# ML estimates (not simulated directly)

I4/mcm dihafnium silicide (211) with an Im-3m sodium (110) overlayer / ML-r2SCAN+rVV10 (remark: this method failed a lab check) / W_sep: 1.22 J/m²
AsHO4Sn (P2_1/c, #14), P-on-O substitution / ML-r2SCAN+rVV10 with HSE06 band edges (remark: further charges may be stable) / (+/0) charge transition level above the VBM: 1.62 eV
Ag20Ga2Mg3Sr3Y2 (P3m1, #156) / ML-r2SCAN / ħω_p: 3.80 eV
TaNb2Mo3 (P4/mmm), (111) surface / ML-r2SCAN / E_vac − EF: 4.16 eV
interface of Al0.375Ga0.625As0.5625Sb0.4375 with magnesium telluride on a (001) InP substrate / ML-HSE06 + SOC (remark: this method failed a lab check) / conduction band lineup (second layer measured from the first layer): 0.42 eV
rhenium (0001) contact to antimonene monolayer / ML-r2SCAN+rVV10 / unrelaxed work of separation W_sep: 1.57 J/m²
Nb, Ag in dilute solid solution / ML-r2SCAN / solution enthalpy referenced to the pure solute element: 0.70 eV
Hf2Ni30SbZr (Cmm2, #35) / ML-r2SCAN / bulk resistivity at room temperature: 28.5 uOhm cm